Approximate values: calculated results with some random noise added.

Next is a B_Si center in beta-Si₃N₄ (P6₃/m, hexagonal), where approximate HSE puts the acceptor ionization energy (0/-) at 1.09 eV.
Within the approximate HSE approximation, the transition level ε(2+/0) measured from the VBM for S on O's site in monoclinic HfO2 (P21/c) takes the value about 2.15 eV.
Q: What is the approximate HSE acceptor ionization energy (0/-) for the Ba_Hf–Fᵢ complex in monoclinic HfO₂ (P2₁/c, monoclinic) (remark: Ba_Hf–F_i can rearrange into a lower defect)? A: 0.93 eV.
In the case of vanadium replacing Si paired with a vacant C site in 4H-SiC, the transition level ε(+/0) measured from the VBM from approximate HSE is about 1.71 eV.
For a system consisting of the Cl_O–Va_Zr complex in m-ZrO₂ (remark: Cl_O–v_Zr(+1) can rearrange into a lower defect; the host may rearrange around Cl_O–v_Zr(+1); Cl_O–v_Zr can rearrange into a lower defect), the approximate PBE0 transition level ε(+/-) measured from the VBM is 1.4 eV.
Entry for the C_O–Ga_In complex in bixbyite In₂O₃ (remark: C_O–Ga_In(+6) may not be converged): approximate r²SCAN transition level ε(6+/4+) measured from the VBM = about 0.48 eV.
For the acceptor ionization energy (0/-) of the In_Zn–Va_Zn complex in ZnO, approximate PBE0 yields 0.6 eV.
According to approximate PBE0, the transition level ε(+/0) measured from the VBM for the N_O–Va_O complex in sinoite (Si₂N₂O) equals about 2.1 eV.
Estimated transition level ε(4+/3+) measured from the VBM for F on O's site next to W on In's site in InGaZnO4 (P2/m, an ordered alloy) (remark: F_O–W_In(+4) may not be converged) (approximate r²SCAN): 0.84 eV.
[approximate r²SCAN] The transition level ε(5+/3+) measured from the VBM for the Cl_O–Oᵢ complex in monoclinic ZrO₂ (P2₁/c, monoclinic) (remark: Cl_O–O_i(+5) has rearranged away from the named sites; the host may rearrange around Cl_O–O_i(+5); Cl_O–O_i(+5) may not be converged; Cl_O–O_i(+3) has rearranged away from the named sites) is about -0.53 eV.
Method: approximate r²SCAN; property: transition level ε(2-/3-) measured from the VBM; structure: the Ti_Hf–Hᵢ complex in baddeleyite-type HfO₂; value: 4.52 eV.
This section concerns the In_Hf–Ti_Hf complex in monoclinic HfO₂, whose acceptor ionization energy (0/-) in approximate HSE is about 0.5 eV.
The value we adopt for the approximate PBE0 acceptor ionization energy (0/-) of the Si_Al–Ti_Al complex in AlN is about 5.72 eV.
Approximate PBE0 | the Mg_Hf–Mg_Hf complex in monoclinic HfO₂ (P2₁/c, monoclinic) (remark: the host may rearrange around Mg_Hf–Mg_Hf(0); the host may rearrange around Mg_Hf–Mg_Hf(-1)) | acceptor ionization energy (0/-) | about 1.6 eV
The short answer is that the approximate PBE0 acceptor ionization energy (0/-) for B on N's site next to Si on B's site in h-BN (P63/mmc) is 3.17 eV.
Next is the Si_Al–Va_O complex in rhombohedral perovskite LaAlO₃, where approximate r²SCAN puts the transition level ε(3+/2+) measured from the VBM at 2.7 eV.
